compound	space group	functional	electron effective mass m* [m₀]
Ba3MoO5	I4/mcm	ML-DFT-r2SCAN	2.02
Mg(C4F6N8)(N3)2	P-1	ML-r2SCAN+rVV10	8.3
MnAg2As2O6	P42/mmc	ML-r2SCAN+rVV10	0.55
Ga4ZnCaSe4O4	P-1	ML-r2SCAN+rVV10	0.261